{"compound": "Zr6MoSn5", "space_group": "R3m", "method": "ML-DFT (r2SCAN)", "optical dielectric constant (real part, 633 nm)": 5.1}
{"compound": "SrBiVO5", "space_group": "Pbca", "method": "ML-r2SCAN+U", "E(next same-spin CB) − E(lowest CB) [eV]": 0.00}
{"compound": "Ba2InP", "space_group": "Cmcm", "method": "ML-r2SCAN+rVV10", "total solar absorptance of an opaque surface [%]": 63.2}
{"compound": "Sc2PdGa3", "space_group": "Fmmm", "method": "ML-DFT (r2SCAN)", "electronic density of states at the Fermi level N(EF) [per eV per atom]": 0.469}